Fm-3m TaC(100) on P63mc InN(11-20) by ML-r²SCAN+rVV10 (remark: this method failed a lab check) → work of separation (WoS) 1.9 J/m²